Compound	Symmetry	Theory	E_form [eV per atom]
triclinic Rb3H6TeO6Cl3	No. 2	ML-r2SCAN	-1.4